Approximate values: calculated results with some random noise added.

Method: approximate HSE06; property: pairing energy (isolated defects minus complex) for neutral defects; structure: a H–vacancy defect pair (H_i–V_Si) in beta-Si3N4 (remark: the host may rearrange around v_Si–H_i(0); v_Si can rearrange into a lower defect); value: 5.7 eV.
If approximate r²SCAN is used for migration of the Zr_W–V_W pair in bcc W (Im-3m), the resulting impurity-vacancy binding energy (positive for attraction) is 0.27 eV.
The change in the band offsets of AlAs relative to GaAs obtained with approximate r²SCAN for O in place of As at the interface of AlAs on GaAs(001) (1.56×10¹⁴ per cm²) (remark: a nearly equal site gives another shift) is about 0.03 eV.
For CoSr on a ZrO2 substrate (remark: a learned potential made the glass; doubtful), the p-type SBH at the approximate r2SCAN with HSE06 band edges level of theory is 4.25 eV.
The approximate HSE06 result for the energy at the As site in bulk GaAs relative to the main interface site of C in place of As at the interface of Al0.25Ga0.75As on GaAs(001) (1.56×10¹⁴ per cm²) is 0.11 eV.
The energy required to form a vacancy that approximate r²SCAN assigns to W migration by the vacancy mechanism in Mo (Im-3m, bcc, on Mo's site, paired with a vacancy of Mo) is 2.7 eV.
Approximate r²SCAN puts the energy required to form a vacancy for migration of the Co_Ti–V_Ti pair in hcp Ti (P6_3/mmc) (remark: The search reached its limit of time before it had tried every likely hop, so a lower path is likelier than usual) at about 2.49 eV.
The charge-state transition level (2-/-) under the CBM that approximate HSE06 assigns to a vacancy–Mg defect pair (V_Ga–Mg_Ga) in zinc-blende GaP (F-43m) (remark: Mg_Ga–v_Ga(-1) can rearrange into a lower defect; Mg_Ga–v_Ga can rearrange into a lower defect) is 1.69 eV.
As for a vacancy–I defect pair (V_Cd–I_Te) in sphalerite-type CdTe, the pairing energy (isolated defects minus complex) for (I_Te–V_Cd)^{-} formed from I_Te^{+} + V_Cd^{2-} with approximate HSE06 comes out at about 1.2 eV.
Within the approximate HSE06 approximation, the pairing energy (isolated defects minus complex) for neutral defects for a vacancy–Ga defect pair (V_C–Ga_Si) in 4H-SiC takes the value 2.9 eV.
The predicted pairing energy (isolated defects minus complex) for neutral defects for a H–Sc defect pair (H_i–Sc_Zr) in monoclinic ZrO2, using approximate HSE06, is about 5.05 eV.
Next is a Ga vacancy in zinc-blende GaSb, where approximate HSE06 puts the charge-state transition level (3-/2-) referenced to the VBM at 0.0 eV.
Modelling an Y–Ga defect pair (Y_Hf–Ga_Hf) in monoclinic ordered Hf0.5Zr0.5O2 (Pc, ordered alloy) (remark: some electrons of Ga_Hf–Y_Hf(-4) may be the host's own; the host may rearrange around Ga_Hf–Y_Hf(-4)) with approximate PBE0, one finds that the charge-state transition level (4-/2-) referenced to the VBM is 5.67 eV.
For crystalline MoScC2 on an Al2O3 substrate, with 4.5 interfacial O atoms per nm² (remark: a learned potential made the glass), we find the approximate r²SCAN work of separation with slabs frozen at the interface geometry to be about 2.7 J/m2.
